Properties predicted by machine learning.

CaAg$_8$Al$_7$S$_{16}$ in I-4, No. 82 | ML-HSEsol | predicted band gap 0.00 eV
IrTcS4 in Pm | ML-HSE06 hybrid DFT | predicted band gap 1.34 eV
Mg$_2$TmSbO$_6$ in R-3, No. 148 | ML-HSE06 hybrid DFT (remark: 4f levels left out) | predicted band gap 5.50 eV
CsZnIn$_2$As$_3$ in P4$_2$/mmc, No. 131 | ML-HSE06 hybrid DFT | predicted band gap 0.47 eV
CsBiCa$_2$Cl$_8$ in R-3, No. 148 | ML-HSE06 hybrid DFT | predicted band gap 5.01 eV
YAgSnSeS2 in P-4m2 | ML-HSE06 hybrid DFT | predicted band gap 1.00 eV
Br6Cd2KNa in Pmn21 | ML-HSE06 hybrid DFT | predicted band gap 3.45 eV
BaCdS$_2$ in R-3m, No. 166 | ML-HSE06+D3 | predicted band gap 2.79 eV
AgMgScCl$_6$ in P-31c, No. 163 | ML-HSE06 hybrid DFT | predicted band gap 4.26 eV
Al$_2$Ge$_3$Se$_2$ in R-3m, No. 166 | ML-HSE06 hybrid DFT | predicted band gap 0.91 eV
InGa$_2$I$_3$ in I4/mmm, No. 139 | ML-HSE06 hybrid DFT | predicted band gap 1.44 eV
Ni$_4$Co$_3$V$_9$C$_{36}$Cl$_{32}$ in P1, No. 1 | ML-HSE06 hybrid DFT | predicted band gap 0.68 eV
Ca$_3$Co$_4$GeCl$_5$F$_{15}$ in Pbca, No. 61 | ML-HSE06 hybrid DFT | predicted band gap 2.44 eV
Mn$_3$Ta$_2$O$_8$ in I4$_1$/a, No. 88 | ML-HSE06 hybrid DFT | predicted band gap 3.79 eV
WNiAl$_2$Si$_2$ in Pmma, No. 51 | ML-HSE06 hybrid DFT | predicted band gap 0.00 eV
InSnTe in R-3m, No. 166 | ML-G0W0 with spin-orbit coupling | predicted band gap 0.38 eV